| Crystal | Theory | Remark | Unrelaxed work of separation [J/m²] |
|---|---|---|---|
| MoRu on amorphous HfO2 | ML-r2SCAN | a learned potential made the glass | 2.5 |